Predictions of a model fitted to DFT (not calculations).

[ML-r2SCAN] BeSn2Fe3Zr3 in P-62m: shear modulus μ = 61 GPa